Within ML-r2SCAN, Cs₅Sr₂₀Cu₃Pt₁₀Au₂ in P4₂/nnm, #134 is found to have an opaque-surface solar absorptance α_sol of 53.0 %.
Within ML-r2SCAN, MgAg₂Zn₄ in I4/mmm, #139 is found to have an opaque-surface solar absorptance α_sol of 25.1 %.
Within ML-r2SCAN, Pd₂Pt₃AuS₄ in P4̄m2, #115 is found to have an opaque-surface solar absorptance α_sol of 51.4 %.
Ti8Sn2C3N3 in P-3m1 was studied in ML-r2SCAN, where its opaque-surface solar absorptance α_sol equals 41.6 %.
Sr₂CuSn₃ in Fmmm, #69 was studied in ML-r2SCAN, where its opaque-surface solar absorptance α_sol equals 53.7 %.
Sc₃Zn₇Ge₄ in C2/m, #12 was studied in ML-r2SCAN, where its opaque-surface solar absorptance α_sol equals 41.6 %.
SrAl₅Zn₆Ag₉IrPd in Pmm2, #25 was studied in ML-r2SCAN, where its opaque-surface solar absorptance α_sol equals 28.1 %.
Sc4BaSe2S in Imma was studied in ML-r²SCAN+rVV10, where its opaque-surface solar absorptance α_sol equals 53.5 %.